{"compound": "amorphous Ge₀.₁₄As₀.₂₁Se₀.₁₉S₀.₄₆", "method": "ML-r²SCAN+D3", "remark": "a learned potential made the glass", "predicted band gap (tail states excluded) [eV]": 2.1}
{"compound": "Zn0.4375Cd0.5625Se0.625Te0.375/In0.875Al0.125P on GaSb(110)", "method": "ML-HSE06+SOC", "remark": "this method failed a lab check", "conduction-band offset (In₀.₈₇₅Al₀.₁₂₅P minus Zn₀.₄₃₇₅Cd₀.₅₆₂₅Se₀.₆₂₅Te₀.₃₇₅) [eV]": -0.2}